AgLiLa2Ti4O12 in No. 1 by ML-r2SCAN -> hole mass 5.7 m_e
NbV7Cd3Fe6Co3O35 in No. 5 by ML-r2SCAN -> hole mass 11.8 m_e
FeCd11As24 in No. 21 by ML-r2SCAN+rVV10 -> hole mass 1.11 m_e
Ba3Rh2Ge2Nb2O15 in No. 164 by ML-r2SCAN -> hole mass 4.4 m_e
Lu2MgZrIn2O9 in No. 36 by ML-r2SCAN -> hole mass 3.7 m_e
AlTiTaN4 in No. 62 by ML-r2SCAN -> hole mass 0.64 m_e
C10H8BrN3O2 in No. 2 by ML-r2SCAN+rVV10 -> hole mass 7.1 m_e
Tl2ScPuS4 in No. 10 by ML-r2SCAN+rVV10 -> hole mass 2.85 m_e
TlCaVF6 in No. 102 by ML-HSE06 -> hole mass 21.2 m_e
NbScCl6 in P-31m by ML-r2SCAN+U+rVV10 -> hole mass 8.6 m_e
NaInGeSe4 in P21/c by ML-r2SCAN+rVV10 -> hole mass 1.22 m_e
Na2HgBr4 in No. 55 by ML-r2SCAN+rVV10 -> hole mass 1.81 m_e
Rb2NpPuS4 in P2/m by ML-r2SCAN+rVV10 -> hole mass 1.05 m_e
Sr2ZnSe3 in No. 62 by ML-r2SCAN+rVV10 -> hole mass 0.98 m_e
CuCd(OH)3Cl in No. 11 by ML-r2SCAN+rVV10 -> hole mass 4.4 m_e
LiPuI4 in No. 12 by ML-r2SCAN+rVV10 -> hole mass 3.5 m_e
Zn9Fe3SF23 in No. 155 by ML-r2SCAN+U -> hole mass 36 m_e
Rb2NaCrF6 in Fm-3m by ML-r2SCAN+U -> hole mass 20.0 m_e
CaV(CO3)2 in No. 148 by ML-r2SCAN -> hole mass 24.3 m_e
C6H15ClN2S in No. 2 by ML-r2SCAN+rVV10 -> hole mass 11.6 m_e
Na5Nd4Si4O16F in No. 82 by ML-r2SCAN -> hole mass 11.1 m_e
CaZn2F6 in No. 62 by ML-r2SCAN -> hole mass 6.5 m_e
Ca5TeSe4 in No. 87 by ML-r2SCAN+rVV10 -> hole mass 0.72 m_e
BaSrAg2As2 in No. 164 by ML-r2SCAN+rVV10 -> hole mass 0.163 m_e